Surrogate-model predictions

We ran estimated HSE on an Y–Mo defect pair (Y_Ti–Mo_Ti) in anatase TiO2 and found that its association energy for Mo_Ti^{1+} + Y_Ti^{1-} ⇌ (Mo_Ti–Y_Ti)^{0} (energy cost of separating the pair) is 0.09 eV. We ran ML-HSE on P on Si's site next to interstitial Li in alpha-quartz SiO2 in P3221 (remark: shallow levels aren't counted) and found that its (0/2−) defect level above the top of the valence band is 7.59 eV.